{"compound": "MgEr contact on α-Ga2O3(0001)", "method": "ML-r2SCAN with HSE06 band edges", "remark": "this method failed a lab check; 4f levels left out", "electron barrier [eV]": -0.12}
{"compound": "RhSn2 contact on F-terminated diamond(111)", "method": "ML-r2SCAN with HSE06 band edges", "remark": "this method failed a lab check", "electron barrier [eV]": 0.81}
{"compound": "MgGa2 contact on ZnS(001)", "method": "ML-r2SCAN with HSE06 band edges", "remark": "this method failed a lab check", "electron barrier [eV]": 0.92}
{"compound": "Ca2In contact on ZnTe(110)", "method": "ML-r2SCAN with HSE06 band edges", "remark": "this method failed a lab check", "electron barrier [eV]": 0.57}
{"compound": "HfW2 contact on AlGaN2(0001)", "method": "ML-r2SCAN with HSE06 band edges", "remark": "this method failed a lab check", "electron barrier [eV]": 1.14}
{"compound": "Nb4N5 on BP(001)", "method": "ML-r2SCAN with HSE06 band edges", "remark": "this method failed a lab check", "electron barrier [eV]": 1.25}
{"compound": "TaGe2 contact on CdTe(110)", "method": "ML-r2SCAN with HSE06 band edges", "remark": "this method failed a lab check", "electron barrier [eV]": 0.22}
{"compound": "YB2 on In2AsP(110)", "method": "ML-r2SCAN with HSE06 band edges", "remark": "this method failed a lab check", "electron barrier [eV]": -0.11}